Calculated results with some random noise added

approximate hybrid DFT (HSE06) gives a C–La defect pair (CO–LaHf) in monoclinic HfO<sub>2</sub> a binding energy (positive if they attract) (C_O(0) + La_Hf(-1) → C_O–La_Hf(-1)) of 0.51 eV.